ML-G0W0 with spin-orbit coupling gives CuAg3Te2O8 in P-62m an estimated electronic band gap of 0.58 eV.
ML-HSE06+D3 gives HgS3 in P42/mcm an estimated electronic band gap of 1.39 eV.
ML-HSE06 gives K4Sr2Sb7AsO24 in Cc an estimated electronic band gap of 3.36 eV.
ML-HSE06 gives Be2BaZnO4 in Pmn21 an estimated electronic band gap of 4.83 eV.
ML-G0W0 with spin-orbit coupling predicts that Mg25Al2O28 in R-3m has an estimated electronic band gap of 8.02 eV.
ML-HSE06 predicts that GdPtF7 in P21/c has an estimated electronic band gap of 4.76 eV.
ML-HSE06 gives Pb3O2Se in Cmcm an estimated electronic band gap of 1.65 eV.
ML-HSE06 gives Sn3Bi3As2P3Rh6 in P31m an estimated electronic band gap of 0.00 eV.
ML-HSE06 gives BaSr11Ni12Sc12Se36 in Imm2 an estimated electronic band gap of 0.92 eV.
ML-HSE06 gives K2SnO3 in Pnma an estimated electronic band gap of 3.87 eV.
ML-HSE06 gives Y2SnGe2 in P4/mbm an estimated electronic band gap of 0.00 eV.
ML-HSE06 predicts that Fr2BaCl4 in I4/mmm has an estimated electronic band gap of 5.75 eV.